Output of a DFT surrogate for real and hypothetical materials

Task: estimate the ML-r²SCAN result for Zr3Au4Zn4 [Immm].
Answer: lowest bulk plasmon energy 13.0 eV

Task: estimate the ML-r²SCAN+rVV10 result for Ga2Ag3P3 [#3].
Answer: lowest bulk plasmon energy 15.0 eV

Q: What does ML-r²SCAN give for Ta3Ga3Sb2 [#155]?
A: The lowest bulk plasmon energy is 18.4 eV.

Task: estimate the ML-r²SCAN result for La2MnGaN [P4/mmm].
Answer: lowest bulk plasmon energy 12.1 eV